Compound; Symmetry; Case; Method; Remark; (+1/0) thermodynamic transition level above the valence band edge [eV]
B6As; R-3m; Sn on As's site; ML-r2SCAN with HSE06 band edges; further charges may be stable; 0.5